Surrogate-model predictions

crystal  theory  remark  work of interfacial separation [J m-2]
P63/mmc AgAlO2(11-20) on Pbcn BiVO4(001)  surrogate r²SCAN+rVV10  -  1.38
ditungsten carbide (101) covered by hexagonal niobium nitride (10$\bar{1}$1)  surrogate r²SCAN+rVV10  -  4.15
thorium mononitride (111) covered by platinum diselenide (0001)  surrogate r²SCAN+rVV10  -  2.9
trititanium aluminide (10$\bar{1}$0) covered by tin(110)  surrogate r²SCAN+rVV10  -  2.92
Ta$_{2}$Se(001) covered by scandium diboride (10$\bar{1}$1)  surrogate r²SCAN+rVV10  -  0.89
Zr$_{5}$Al$_{3}$C(10$\bar{1}$0) covered by vanadium nitride (100)  surrogate r²SCAN+rVV10  -  2.56
scandium phosphate (100) covered by zinc tin phosphide (101)  surrogate r²SCAN+rVV10  -  0.43
Fm-3m Au(100) on Pnma Co2Si(101)  surrogate r²SCAN+rVV10  -  3.08
P63/mmc WB2(10-12) on Pm-3m TbHg(110)  surrogate r²SCAN+rVV10  -  2.85
aluminum fluoride (0001) covered by SrHg(111)  surrogate r²SCAN+rVV10  this method failed a lab check: work of separation  1.48
I4/mmm In(001) on Fd-3m ScNi2(100)  surrogate r²SCAN+rVV10  -  2.95
TiIr$_{3}$(111) covered by nickel(II) sulfide (11$\bar{2}$0)  surrogate r²SCAN+rVV10  -  2.78